This document contains no calculations or measurements, only machine-learned estimates of what each named method would give. Some random noise has been added.

The work of separation (relaxed, with the impurity staying on whichever surface gives the lower energy) that ML-estimated r²SCAN assigns to the Bi(0001)/La₂O₃(0001) (A-type sesquioxide type) stack with 10.8 atoms/nm² of Mg between the layers (remark: not checked against measurements) is about 1.01 J m-2.
In the ML-estimated r2SCAN+rVV10 description of Cu(111) bonded to In₂O₃(0001) (corundum structure) with 6.4 Cl atoms per square nanometre in between (remark: this method failed a lab check: a work of adhesion's change between two substrates), the relaxed separation work (lower of the values for leaving the impurity on the film or on the substrate) is about 0.57 J m-2.
Modelling the NiAl(110)/ZrSi(111) (FeB type) interface with Mn impurities at 1.3e15 cm⁻² (remark: not checked against measurements) with ML-estimated r²SCAN, one finds that the interfacial work of separation (both surfaces relaxed, impurity retained by the one that binds it more strongly) is 3.39 J m-2.
[ML-estimated r2SCAN+rVV10] The work of separation (relaxed, with the impurity staying on whichever surface gives the lower energy) for the Sr(001)/Ti-terminated TiB₂(0001) (aluminium diboride type) boundary decorated with 9.9 atoms of N per square nanometre (remark: this method has passed no lab check, and failed one on pairs that react) is about 2.4 J m-2.
Result for the CoAl(110)/TaN(101̄0) (tungsten carbide structure) junction incorporating N at a dose of 9.2e14 cm^-2 (remark: this method has passed no lab check, and failed one on pairs that react), ML-estimated r2SCAN+rVV10 level, separation energy per unit area (after relaxation, impurity kept on the side that minimizes the energy): 1.6 J m-2.
Q: What is the ML-estimated r²SCAN relaxed work of separation (cost per unit area of detaching the film, with the impurity on the more favourable face) for the Mo(110)/Si-terminated CoSi(111) (FeSi type) stack with N at 8.0 atoms per nm² between the layers (remark: not checked against measurements)? A: 2.37 J m-2.
ML-estimated r²SCAN puts the separation energy per unit area (after relaxation, impurity kept on the side that minimizes the energy) for a film of NiAl(110) on Ti₂N(110) (anti-rutile type) with Cl at an areal density of 4.8 nm^-2 at the interface (remark: not checked against measurements) at 0.0 J m-2.
The work of separation (relaxed separated slabs minus the joined interface, per unit area, with the impurity on its preferred side) that ML-estimated r2SCAN+rVV10 assigns to Pd(001) deposited over Cl at 1/4 monolayer coverage on YTaO₄(010) (M′-fergusonite type) (remark: this method failed a lab check: a work of adhesion's change between two substrates) is 0.4 J m-2.
The value we adopt for the ML-estimated r²SCAN work of separation of Pb(111)/V-terminated V₂AlC(0001) (211 MAX type) with 1.1e15 atoms/cm² of F between film and substrate (remark: not checked against measurements) is about 0.2 J m-2.
